# Learned estimates of DFT results for known or invented materials (not first-principles results)

R-3c GaF3(01-12) on R-3m Al4C3(0001); ML-r2SCAN+rVV10 (remark: this method failed a lab check); ideal work of separation: 0.6 J/m²
Fm-3m Pt(111) on I4/mmm Ba2ZrS4(110); ML-r2SCAN+rVV10 (remark: this method failed a lab check); ideal work of separation: 1.7 J/m²
P4/nmm BiOBr(001) grown on Fm-3m LiBr(110), fit 2; ML-r2SCAN+rVV10 (remark: this method failed a lab check); ideal work of separation: 0.2 J/m²
P4/nmm LaCuOS(102) on Pnma NiGe(001), fit 2; ML-r2SCAN+rVV10 (remark: this method failed a lab check); ideal work of separation: 1.3 J/m²
Cmcm NiB(110) grown on I-42m Cu2ZnGeSe4(101); ML-r2SCAN+rVV10 (remark: this method failed a lab check); ideal work of separation: 1.7 J/m²
I41md NbP(101) on I-42d CuInSe2(110); ML-r2SCAN+rVV10 (remark: this method failed a lab check); ideal work of separation: 1.6 J/m²
Cmcm YSi(001) grown on Fm-3m CeO2(111); ML-r2SCAN+rVV10 (remark: this method failed a lab check); ideal work of separation: 1.9 J/m²
R-3m Ba3P2O8(01-15) grown on R-3 BaSnF6(11-20); ML-r2SCAN+rVV10 (remark: this method failed a lab check); ideal work of separation: 0.8 J/m²
P21/c As2Se3(010) on Pnma TiSi(110); ML-r2SCAN+rVV10 (remark: this method failed a lab check); ideal work of separation: 1.3 J/m²
Pm-3m MgAg(100) grown on R-3c Ga2O3(0001); ML-r2SCAN+rVV10 (remark: this method failed a lab check); ideal work of separation: 2.3 J/m²
P-6m2 NbN(10-10) grown on Pnma SnSe(100); ML-r2SCAN+rVV10 (remark: this method failed a lab check); ideal work of separation: 0.5 J/m²
Cmcm TiSi2(010) on P-3m1 Ni2In3(01-11); ML-r2SCAN+rVV10 (remark: this method failed a lab check); ideal work of separation: 2.3 J/m²